Estimated by a model fitted to DFT

With surrogate r²SCAN+rVV10, we obtain for Co(0001) on V-ended V3Si(111) (A15 structure) (remark: this method has passed no lab check, and failed one on pairs that react) a work of separation of 4.38 J/m^2.

Calculations on TbHg(110) (Pm-3m)/NiMnSb(111) (F-43m) with surrogate r²SCAN+rVV10 yield a work of separation of 2.61 J/m^2.

Calculations on P4/mbm Hf3Si2(100) on Fd-3m Ge(100) with surrogate r²SCAN+rVV10 (remark: this method failed a lab check: work of separation) yield a work of separation of 2.81 J/m^2.

Calculations on P63/mmc Ta2AlC(0001) on I4/mcm Ni2B(101) with surrogate r²SCAN+rVV10 yield a work of separation of 5.37 J/m^2.

Calculations on Ag2F(10-10) (P-3m1)/YGa2(11-20) (P6/mmm) with surrogate r²SCAN+rVV10 yield a work of separation of 2.44 J/m^2.

Calculations on P4/mbm Hf3Si2(110) on Fm-3m Co2MnGa(110) with surrogate r²SCAN+rVV10 yield a work of separation of 4.12 J/m^2.

Calculations on Co2MnSi(110) (Fm-3m)/AlAs(110) (F-43m) with surrogate r²SCAN+rVV10 (remark: this method failed a lab check: work of separation) yield a work of separation of 2.3 J/m^2.

With surrogate r²SCAN+rVV10, we obtain for Immm RbO(011) on P63mc ZnO(11-20) a work of separation of 0.44 J/m^2.

Calculations on InAs(110) (F-43m)/MgF2(110) (P42/mnm) with surrogate r²SCAN+rVV10 yield a work of separation of 0.3 J/m^2.

With surrogate r²SCAN+rVV10, we obtain for AgMg(110) on berlinite-type AlPO4(10−12) (remark: this method failed a lab check: a work of adhesion's change between two substrates) a work of separation of 0.78 J/m^2.

With surrogate r²SCAN+rVV10, we obtain for In(101) on orthorhombic perovskite-type CaZrO3(001) (remark: this method failed a lab check: a work of adhesion's change between two substrates) a work of separation of 0.67 J/m^2.

Calculations on CaAg(010) (Cmcm)/KLaTe2(10-14) (R-3m) with surrogate r²SCAN+rVV10 (remark: this method failed a lab check: work of separation) yield a work of separation of 0.7 J/m^2.

With surrogate r²SCAN+rVV10, we obtain for Ti2GaN(0001) (P63/mmc)/CaSnF6(11-20) (R-3) (remark: this method failed a lab check: work of separation) a work of separation of 3.21 J/m^2.

Calculations on ZnGa2S4(100) (I-4)/K3AuO(100) (Pm-3m) with surrogate r²SCAN+rVV10 yield a work of separation of 1.06 J/m^2.

Calculations on P-6m2 GaSe(0001) on C2/c Nb2O5(100) with surrogate r²SCAN+rVV10 yield a work of separation of 0.27 J/m^2.

Calculations on Pt2Ge3(201) (Pnma)/TiS3(101) (P21/m) with surrogate r²SCAN+rVV10 (remark: this method failed a lab check: work of separation) yield a work of separation of 0.83 J/m^2.